These calculated values have been blurred a little, so none is exact

approximate hybrid DFT (HSE06) run on m-ZrO2, C incorporated on the O sublattice next to C incorporated on the O sublattice (remark: a level of C_O–C_O may be missing) finished: binding energy E_b (positive if bound) for (C_O–C_O)^{4-} from C_O^{2-} + C_O^{2-} = -1.05 eV
approximate hybrid DFT (HSE06) run on diamond cubic Si, substitutional Se dopant next to a substitutional Sn dopant finished: binding energy E_b (positive if bound) for neutral pair from neutral constituents = 0.44 eV
approximate hybrid DFT (HSE06) run on wurtzite BeO (space group P63mc, no. 186), Li incorporated on the Be sublattice next to a missing O atom (remark: some electrons of Li_Be–v_O(-4) may be the host's own; Li_Be–v_O(-4) has rearranged away from the named sites; Li_Be–v_O(-4) may not be converged; some electrons of v_O(-4) may be the host's own; v_O(-4) has rearranged away from the named sites; v_O(-4) may not be converged; the host may rearrange around v_O(-4)) finished: binding energy E_b (positive if bound) for Fermi level at the conduction band minimum = -2.34 eV
approximate hybrid DFT (HSE06) run on wurtzite AlN, B incorporated on the Al sublattice next to Li incorporated on the Al sublattice finished: binding energy E_b (positive if bound) for (B_Al–Li_Al)^{2-} from B_Al^{0} + Li_Al^{2-} = 0.19 eV